Estimated by a model fitted to DFT

| Compound | Method | Remark | Work of separation [J/m²] |
|---|---|---|---|
| TaSb₂(201̄) with a ZrC(100) overlayer | ML-r2SCAN+rVV10 | - | 1.1 |
| NbTe₂(101̄) with a TmTl(100) overlayer | ML-r2SCAN+rVV10 | - | 2 |
| Fd-3m ZrW2(111) on Pm-3m NiAl(111) | ML-r2SCAN+rVV10 | - | 4.7 |
| Pt3Sn(111) on HfSiO4(101) (zircon structure) | ML-r2SCAN+rVV10 | this method failed a lab check: a work of adhesion's change between two substrates | 1.3 |
| ZnO₂H₂(010) with a PtF₄(010) overlayer | ML-r2SCAN+rVV10 | - | 1.3 |
| AlInN₂(100) [wurtzite (11-20)] with an Y₄C₅(100) overlayer | ML-r2SCAN+rVV10 | this method failed a lab check: work of separation | 1.9 |
| Pnma PtSi(011) on R-3m Y2C(10-14) | ML-r2SCAN+rVV10 | - | 2.7 |
| KCl(100) with a Cr₃Si(111) overlayer | ML-r2SCAN+rVV10 | this method failed a lab check: work of separation | 0.5 |
| Cu₂ZnGeS₄(001) with a NiSb(101̄0) overlayer | ML-r2SCAN+rVV10 | this method failed a lab check: work of separation | 0.6 |
| CdSiAs₂(101) with a rhombohedral Al₂O₃(011̄2) overlayer | ML-r2SCAN+rVV10 | - | 0.4 |
| FePt(001) with a Ta₂Se(001) overlayer | ML-r2SCAN+rVV10 | - | 1.7 |
| SrZn₂P₂(0001) with an AlB2-type YSi₂(101̄1) overlayer | ML-r2SCAN+rVV10 | this method failed a lab check: work of separation | 1 |
| Yb(111) with a V₃Sb(110) overlayer | ML-r2SCAN+rVV10 | - | 2.5 |
| Re(0001) deposited on Pt-terminated PtCoO₂(0001) | ML-r2SCAN+rVV10 | this method has passed no lab check, and failed one on pairs that react | 6.4 |
| TiGa₃(112) with a Ti₃Se₄(101̄0) overlayer | ML-r2SCAN+rVV10 | - | 1.5 |
| Pm-3m SrTl(100) on Pm-3m SrZrO3(110) | ML-r2SCAN+rVV10 | this method failed a lab check: work of separation | 1 |
| CdF₂(111) with a Ru₇B₃(0001) overlayer | ML-r2SCAN+rVV10 | this method failed a lab check: work of separation | 1.4 |
| LiZnN(100) with an YPtSb(100) overlayer | ML-r2SCAN+rVV10 | - | 1.3 |
| Hf₅Al₃N(0001) with a ZrTe₅(010) overlayer | ML-r2SCAN+rVV10 | - | 1.7 |
| Cmcm BaZnOS(110) on P-3m1 Pr2O2Se(0001) | ML-r2SCAN+rVV10 | - | 1.1 |
| Ti(0001) deposited on SnO(001) | ML-r2SCAN+rVV10 | this method failed a lab check: a work of adhesion's change between two substrates | 1.5 |
| BaF₂(111) with a CuAl₂(110) overlayer | ML-r2SCAN+rVV10 | this method failed a lab check: work of separation | 0.6 |
| ScPt(110) with a HoTl(111) overlayer | ML-r2SCAN+rVV10 | - | 2.2 |
| Pm-3n Nb3Te(111) on Pnma IrSi(010) | ML-r2SCAN+rVV10 | - | 3.8 |
| P-3m1 Ag2F(01-11) on Fm-3m Pt(100) | ML-r2SCAN+rVV10 | - | 2.3 |
| Cmcm SrSn(111) on C2/m CuAl(001) | ML-r2SCAN+rVV10 | - | 1.8 |
| KI(100) with a HfSi(210) overlayer | ML-r2SCAN+rVV10 | this method failed a lab check: work of separation | 0.5 |
| Al(001) deposited on KBr(110) | ML-r2SCAN+rVV10 | this method failed a lab check: a work of adhesion's change between two substrates | 0.3 |
| Cu₃Au(111) deposited on baddeleyite-type ZrO₂(001) | ML-r2SCAN+rVV10 | this method failed a lab check: a work of adhesion's change between two substrates | 0.9 |
| MgV₂O₆(101̄) with a BaBr₂(101) overlayer | ML-r2SCAN+rVV10 | - | 0.4 |
| Mo₃Te₄(101̄1) with a Pt(100) overlayer | ML-r2SCAN+rVV10 | - | 2.1 |
| CuSbS₂(001) with a MgGeAs₂(100) overlayer | ML-r2SCAN+rVV10 | - | 0.8 |